| formula | space group | functional | room-temperature resistivity [micro-ohm cm] |
|---|---|---|---|
| Mg2HfRh2Zn | P4/mmm | ML-DFT-r2SCAN | 13 |